Estimates, from a fitted model

compound | ML-estimated formation enthalpy per atom [eV/atom]
Li3MoO3N -1.88
La2Ca3N4 -1.29
ErBi2IS4 -0.95
Eu2Hf2O7 -3.71
ZrCu3 -0.17
CuTiO3 -2.30
Li3MoN3 [Cc] -0.69
BaSiSe3 -1.40
Ti(SO3)2 [P2_1/c] -1.90
CrNi 0.02
TiW2Ge -0.30
BS0.9Se0.1I -0.30
Sc3Ga2Sb2P3 -0.96
CoSe3Br -0.34
K12Cd3I2O16 -1.46
Ag5Te3 [I4/mcm] -0.11